tetragonal Ag0.85Cu0.15AlS2 [I-42d, No. 122]; ML-estimated elastic constant C11; 92 GPa
RbCuBr3 possesses an ML-estimated elastic constant C11 of 32.9 GPa.